Estimates for ideal, clean interfaces

{"formula": "Pm-3n V3Sb(100) on I4/mcm Co2B(110)", "xc": "surrogate r²SCAN+rVV10", "work of separation [J/m²]": 4.93}
{"formula": "cubic ZnSe(110) on top of orthorhombic RuAs2(010)", "xc": "surrogate r²SCAN+rVV10", "work of separation [J/m²]": 1.15}
{"formula": "hexagonal Ti2GaN(0001) on top of tetragonal Ba3In2O6(001)", "xc": "surrogate r²SCAN+rVV10", "remark": "this method failed a lab check: work of separation", "work of separation [J/m²]": 2.89}
{"formula": "tetragonal TiAlN2(001) [rock salt (100)] on top of tetragonal ZrAl3(001)", "xc": "surrogate r²SCAN+rVV10", "work of separation [J/m²]": 3.33}
{"formula": "hexagonal TiSe(10-10) on top of hexagonal Pt2Ge(10-10)", "xc": "surrogate r²SCAN+rVV10", "work of separation [J/m²]": 2.11}
{"formula": "Fd-3m LuRh2(110) on P63/mmc Ru(10-11)", "xc": "surrogate r²SCAN+rVV10", "work of separation [J/m²]": 4.47}
{"formula": "cubic Au(110) on top of cubic Ti3AlC(110)", "xc": "surrogate r²SCAN+rVV10", "work of separation [J/m²]": 5.08}
{"formula": "P4/mbm V3B2(110) on P42/nmc ZrO2(100)", "xc": "surrogate r²SCAN+rVV10", "remark": "this method failed a lab check: work of separation", "work of separation [J/m²]": 2.46}
{"formula": "tetragonal Gd2BiO2(103) on top of hexagonal Cd(0001)", "xc": "surrogate r²SCAN+rVV10", "work of separation [J/m²]": 0.63}
{"formula": "hexagonal AlB2(10-11) on top of cubic ScAl3(100)", "xc": "surrogate r²SCAN+rVV10", "work of separation [J/m²]": 2.34}
{"formula": "hexagonal Mg(0001) on top of cubic HfMo2(100)", "xc": "surrogate r²SCAN+rVV10", "work of separation [J/m²]": 2.71}
{"formula": "hexagonal Sm(0001) on top of hexagonal Al5C3N(0001)", "xc": "surrogate r²SCAN+rVV10", "remark": "this method failed a lab check: work of separation", "work of separation [J/m²]": 1.66}